Machine-learning estimates, not calculations

surrogate r²SCAN run on cuprite Cu₂O, Au interstitial migration, charge state +1 finished: migration barrier = 0.5 eV
ML-estimated HSE06 run on wurtzite ZnO in P6₃mc, no. 186, Ni–Ti complex (Niᵢ–Ti_Zn) finished: binding energy (positive if they attract) (Fermi level at the conduction band's bottom) = 0.21 eV